These calculated values have been blurred a little, so none is exact

[approximate DFT-HSE06] ZrHfO₄ (space group Pc), F(O)–N(O) pair, ordered mixed crystal (remark: the host may rearrange around F_O–N_O(+6); F_O–N_O(+6) may not be converged): transition level below conduction band (+6/+4) = 5.32 eV
[approximate DFT-HSE06] bixbyite Y₂O₃, F(O)–Ge(Y) pair (remark: some electrons of F_O–Ge_Y(-4) may be the host's own; the host may rearrange around F_O–Ge_Y(-4)): transition level below conduction band (-2/-4) = 0.51 eV
[approximate DFT-HSE06] baddeleyite-type HfO₂, Si(Hf)–V(O) pair (remark: some electrons of Si_Hf–v_O(-4) may be the host's own): transition level below conduction band (-2/-4) = 0.83 eV
[approximate DFT-HSE06] wurtzite GaN (space group P63mc), Cd on Ga's site next to a vacancy of Ga (remark: Cd_Ga–v_Ga(+2) can rearrange into a lower defect; the host may rearrange around Cd_Ga–v_Ga(+2); Cd_Ga–v_Ga(+1) can rearrange into a lower defect; the host may rearrange around Cd_Ga–v_Ga(+1); Cd_Ga–v_Ga can rearrange into a lower defect): transition level below conduction band (+2/+1) = 3.03 eV
[approximate DFT-HSE06] α-quartz SiO₂ (space group P3₂21), Sn(Si)–Sn(Si) pair: transition level below conduction band (0/-1) = 2.03 eV
[approximate DFT-HSE06] fluorite CaF₂, La(Ca): transition level below conduction band (+1/0) = 0.93 eV
[approximate DFT-HSE06] rhombohedral perovskite AlLaO₃, F(O)–V(O) pair: transition level below conduction band (+2/+1) = 2.03 eV
[approximate DFT-HSE06] BN (space group F-43m), Mg on B's site next to S on N's site: transition level below conduction band (+1/0) = 5.78 eV
[approximate DFT-HSE06] ZnGaInO₄ (space group P2/m), W(In)–V(In) pair, ordered mixed crystal: transition level below conduction band (0/-1) = -0.18 eV
[approximate DFT-HSE06] zinc-blende SiGe, As(Si)–V(Si) pair, ordered mixed crystal (remark: As_Si–v_Si(0) can rearrange into a lower defect; As_Si–v_Si(-1) can rearrange into a lower defect): transition level below conduction band (0/-1) = 0.48 eV
[approximate DFT-HSE06] monoclinic ZrO₂, Sr(Zr)–Ti(Zr) pair (remark: the host may rearrange around Sr_Zr–Ti_Zr(0)): transition level below conduction band (0/-2) = 4.22 eV